At the ML-r2SCAN+rVV10 level, a-(Ta2O5)0.423(Nb2O5)0.203(ZrO2)0.179(TiO2)0.195 (remark: a learned potential made the glass) shows an elastic modulus of 90 GPa. According to ML-DFT-r2SCAN, Co64Ti14Ta11B11 metallic glass (remark: a learned potential made the glass; the modulus is about 15% above a fully relaxed glass's) has an elastic modulus of 165 GPa. According to ML-r2SCAN+rVV10, amorphous Hf89La7Cr4 oxide (remark: a learned potential made the glass) has an elastic modulus of 141 GPa. At the ML-r2SCAN+rVV10 level, a-Si0.84B0.16O0.96N0.64 (remark: a learned potential made the glass) shows an elastic modulus of 122 GPa.